{"compound": "Ba5Mg3Cd3Se10S", "space_group": "P2_1, No. 4", "method": "ML-r²SCAN and r²SCAN+rVV10", "electronic polarizability αe [Å³ per formula unit]": 73}